compound  symmetry  system  functional  remark  result
(041)-oriented Co10PtTi2 surface  Pbam  -  ML-r2SCAN+rVV10  -  electron work function 4.66 eV
P  Cmce  dilute Al solute  ML-r2SCAN+rVV10  -  solution energy relative to the elemental solute 0.40 eV
Ag8Al7NiSn6Ti7  P-6m2  -  ML-r²SCAN  -  predicted E_gap 0.00 eV
a-HfSiO4 with an AlMo overlayer, with 4.5 O/nm² at the interface  -  -  ML-r²SCAN  a learned potential made the glass; this method failed a lab check  effective metal work function 4.24 eV